| formula | method | remark | φBn [eV] |
|---|---|---|---|
| Bi(0001)–monolayer TiS3 interface | ML-r2SCAN+rVV10 with HSE06 band edges | this method failed a lab check | 0.24 |
| monolayer WSSe (S side down) on Rh(111) | ML-r2SCAN+rVV10 with HSE06 band edges | this method failed a lab check | 0.80 |
| monolayer GaSe on ZrSiS | ML-r2SCAN+rVV10 with HSE06 band edges | this method failed a lab check | 1.49 |
| monolayer WSi2N4 on ZrSiSe | ML-r2SCAN+rVV10 with HSE06 band edges | this method failed a lab check | 1.98 |